crystal; symmetry; functional; remark; highest zone-center phonon frequency [cm⁻¹]
B2CO; Pm; ML-r2SCAN; without LO-TO splitting; 1336